Surrogate-model predictions

At the surrogate r2SCAN+rVV10 level, the Fm$\bar{3}$m GeTe (100)/P2$_1$/c TlAsS$_2$ (001) interface shows a work of separation per unit area of 0.35 J/m^2. At the surrogate r2SCAN+rVV10 level, La(111) on AlPO4(10−12) (berlinite structure) (remark: this method failed a lab check: a work of adhesion's change between two substrates) shows an interface separation energy of 1.73 J/m^2.